ML-r²SCAN predicts that the ScNi/InGaAs2(110) interface has an interfacial energy σ of -0.7 J m-2.